# Values estimated by a neural network for materials that may not exist (not simulated directly)

* MnRu<sub>3</sub>Al<sub>2</sub> (space group P-3m1, #164): ML-r2SCAN bulk modulus 224 GPa
* Ba4Ni3Ge8Ir3Pt2 (space group R-3m): ML-r2SCAN bulk modulus 85 GPa